Estimated by a model fitted to DFT

surrogate r2SCAN+rVV10 run on Ti2N(110) with a V3B2(100) overlayer finished: work of separation = 4.77 J/m²
surrogate r2SCAN+rVV10 run on W2C(101) with a TaAs(101) overlayer finished: work of separation = 4.18 J/m²
surrogate r2SCAN+rVV10 run on Au(111) with a VTc(100) overlayer finished: work of separation = 3.76 J/m²
surrogate r2SCAN+rVV10 run on LaRhO3(001) with a LaPt2(110) overlayer (remark: this method failed a lab check: work of separation) finished: work of separation = 2.92 J/m²
surrogate r2SCAN+rVV10 run on NbPd3(101) with a Cu2SnTe3(101) overlayer finished: work of separation = 2.95 J/m²
surrogate r2SCAN+rVV10 run on Li(111) with a GdSb(100) overlayer finished: work of separation = 1.69 J/m²
surrogate r2SCAN+rVV10 run on Ta2Ni(211) with a TiIr3(100) overlayer finished: work of separation = 6.21 J/m²
surrogate r2SCAN+rVV10 run on CaSe(100) with a Pt(110) overlayer (remark: this method failed a lab check: work of separation) finished: work of separation = 1.64 J/m²
surrogate r2SCAN+rVV10 run on Ca2Ge(100) with a LaS(100) overlayer (remark: this method failed a lab check: work of separation) finished: work of separation = 0.87 J/m²
surrogate r2SCAN+rVV10 run on P63/mmc AlTi4N3(0001) on R-3m NaInS2(10-14) (remark: this method failed a lab check: work of separation) finished: work of separation = 2.93 J/m²
surrogate r2SCAN+rVV10 run on InGaP2(100) [zincblende (110)] with a CuInO2(01-12) overlayer finished: work of separation = 0.66 J/m²
surrogate r2SCAN+rVV10 run on Na(110) in contact with GeO2(100) (rutile type) (remark: this method failed a lab check: a work of adhesion's change between two substrates) finished: work of separation = 1.43 J/m²
surrogate r2SCAN+rVV10 run on TiSi2(111) [Fddd] with a ThP(100) overlayer finished: work of separation = 1.52 J/m²
surrogate r2SCAN+rVV10 run on Im-3m W(100) on Pm-3m BaMoO3(100) finished: work of separation = 3.63 J/m²
surrogate r2SCAN+rVV10 run on Sb(01-15) with a PdCoO2(01-15) overlayer finished: work of separation = 1.96 J/m²
surrogate r2SCAN+rVV10 run on BaO2(110) with an YGa2(0001) overlayer (remark: this method failed a lab check: work of separation) finished: work of separation = 4.64 J/m²
surrogate r2SCAN+rVV10 run on Rh(111) with a VRh3(110) overlayer finished: work of separation = 4.87 J/m²
surrogate r2SCAN+rVV10 run on Pt5Se4(001) with an Y2C3(110) overlayer finished: work of separation = 2.33 J/m²
surrogate r2SCAN+rVV10 run on Xe(100) with an YNiSb(110) overlayer finished: work of separation = 0.25 J/m²
surrogate r2SCAN+rVV10 run on Ta(110) on Na2O(111) (antifluorite structure) (remark: this method failed a lab check: a work of adhesion's change between two substrates) finished: work of separation = 0.47 J/m²
surrogate r2SCAN+rVV10 run on YNi2(110) with a MoC(10-10) overlayer finished: work of separation = 4.73 J/m²
surrogate r2SCAN+rVV10 run on Fm-3m Ir(110) on P63/mmc Ti3AlC2(0001) finished: work of separation = 6.31 J/m²
surrogate r2SCAN+rVV10 run on P6/mmm NdGa2(10-11) on I-42d CuInSe2(110) (remark: this method failed a lab check: work of separation) finished: work of separation = 1.46 J/m²
surrogate r2SCAN+rVV10 run on YbHg(100) with a LaSb(100) overlayer finished: work of separation = 1.5 J/m²
surrogate r2SCAN+rVV10 run on Zr3Ge(100) with a TmTl(110) overlayer finished: work of separation = 2.52 J/m²
surrogate r2SCAN+rVV10 run on Pm-3m ScRh3(111) on Fm-3m Ag(100) finished: work of separation = 2.78 J/m²
surrogate r2SCAN+rVV10 run on Fm-3m Ag(110) on P-3m1 Co2AlSi2(0001) finished: work of separation = 1.99 J/m²
surrogate r2SCAN+rVV10 run on I-42d AgAlSe2(101) on R-3m NaHoS2(0001) finished: work of separation = 0.55 J/m²
surrogate r2SCAN+rVV10 run on Sr3V2O8(01-12) with a WC(11-20) overlayer (remark: this method failed a lab check: work of separation) finished: work of separation = 1.26 J/m²
surrogate r2SCAN+rVV10 run on Sr3P2O8(01-12) with a Zr3GeO8(001) overlayer finished: work of separation = 0.97 J/m²
surrogate r2SCAN+rVV10 run on InP(110) with a Ni3Ge(100) overlayer (remark: this method failed a lab check: work of separation) finished: work of separation = 3.55 J/m²
surrogate r2SCAN+rVV10 run on TiSi2(001) [Fddd] with an ErMg(111) overlayer finished: work of separation = 2.68 J/m²